Neural-network predictions

Compound  Symmetry  Case  Method  Remark  Result
P63/mmc Sr(10-11) on F-43m TiCoSb(110)  -  -  ML-r²SCAN+rVV10 with HSE06 band edges  this method failed a lab check  n-type Schottky barrier height 0.72 eV
LaPd3Au2(21-31) surface  P6/mmm  -  ML-DFT (r2SCAN)  -  surface energy σ 1.26 J m-2
inverse spinel Zn2SnO4  P4122  -  ML-DFT (r2SCAN)  -  estimated E_gap 2.05 eV
alpha-Al  -  dilute Ag impurity  ML-DFT (r2SCAN)  -  dissolution energy from the elemental solute 0.21 eV
glassy 70.1TiO2-14.9La2O3-8.4Nb2O5-6.5Al2O3 (mol%)  -  -  ML-r²SCAN with HSE06's shift  a learned potential made the glass; this method failed a lab check  estimated E_g (Tauc) 4.27 eV
TiReB4  C2/m  -  ML-DFT (r2SCAN)  -  unscreened plasma frequency 5.22 eV
PdSi (011)/Ba3W2O9 (01-12) interface  -  -  ML-r²SCAN+rVV10 with HSE06 band edges  this method failed a lab check  n-type Schottky barrier height 0.79 eV
SrCo2Au5(110) surface  Immm  -  ML-DFT (r2SCAN)  -  H adsorption energy (r2SCAN) -0.28 eV
BiGaSe3  Ama2  -  ML-r²SCAN+rVV10  -  hole effective mass m_p* 0.99 m₀
junction between GaAs and AlGaAs (43.75% Al) grown on Al0.125Ga0.875P(001)  -  -  ML-HSE06 with spin–orbit coupling  this method failed a lab check  valence band discontinuity ΔE_v (positive if higher in the first layer) 0.27 eV
glassy 71GeO2·29SiO2  -  -  ML-r²SCAN+rVV10  a learned potential made the glass  E 49.2 GPa
Gd(IO3)3  P21/c  point defect Mg_Gd  ML-DD-RSH-CAM  further charges may be stable  acceptor ionization energy (0/-) 1.77 eV
AlGe8As  R3m  -  ML-r²SCAN+rVV10  -  G 53 GPa
InCd–a-ZrO2 interface  -  -  ML-DFT (r2SCAN)  a learned potential made the glass  unrelaxed work of separation 0.47 J m-2
ScPO4 (100) deposited on Ta3N5 (001), lattice match 2  -  -  ML-r²SCAN+rVV10  this method failed a lab check  work of separation (WoS) 1.11 J m-2
Al2Si2O7(11-1) surface  C2/c  -  ML-DFT (r2SCAN)  -  H adsorption energy (r2SCAN) 1.08 eV
Hf5Ru4In  Pnnm  -  ML-DFT (r2SCAN)  -  formation energy -0.66 eV per atom
Au4SnSb2  P-1  -  ML-DFT (r2SCAN)  -  room-temperature resistivity 31.7 μΩ·cm
glassy Si0.46B0.38Al0.16O0.883N0.565  -  -  ML-r²SCAN+rVV10  a learned potential made the glass  density 2.43 g/cm3
Cd2TeS  I-42d  S on Cd's site, in the growth that favours it most  ML-r²SCAN+rVV10 with HSE06 band edges  further charges may be stable  midgap formation energy 2.31 eV
Ag2CuGeTe4  I-4  -  ML-DFT (r2SCAN)  -  G 12.2 GPa
Al3Zn2Co10B10  R3  -  ML-DFT (r2SCAN)  -  bulk modulus B_0 225 GPa
BaFe4Pt3O13  P3  -  ML-hybrid DFT (HSE06)  -  estimated E_gap 2.68 eV
Ni8O7(O2)  R-3m  -  ML-r²SCAN+U  -  estimated E_gap 0.48 eV
Ta14SiRuO41  P-3m1  -  ML-DFT (r2SCAN)  -  clamped-ion permittivity ε_∞ computed with the r2SCAN functional 5.24
a-Hf0.6Sr0.4N1.3 on a GaN substrate  -  -  ML-r²SCAN with hybrid band edges  a learned potential made the glass; this method failed a lab check  conduction band discontinuity ΔE_c (positive if higher in the insulator) 0.54 eV
crystalline VN–a-HfO2 interface  -  -  ML-DFT (r2SCAN)  a learned potential made the glass; this method failed a lab check  effective gate work function φ_m,eff 4.07 eV
CdInPS  R3m  Na on Cd's site  an ML model of the study of a defect (r²SCAN+rVV10, against HSE06's band edges, with one trapped carrier's self-interaction removed)  further charges may be stable  ΔH_f of the defect at E_F = E_VBM + E_g/2 in its most favorable growth limit 1.17 eV
KZn7Ru7VF48  P1  -  ML-r²SCAN0  -  formation energy -2.37 eV per atom
GeTeSe  I212121  point defect Cl_Se  ML-hybrid DFT (HSE06)  further charges may be stable  acceptor ionization energy (0/-) 0.85 eV
TaB2 (0001) deposited on Al4CO4 (010)  -  -  ML-r²SCAN+rVV10  this method failed a lab check  work of separation (WoS) 1.97 J m-2
V12AlAs3  Pmmm  -  ML-r²SCAN+rVV10  -  G 79 GPa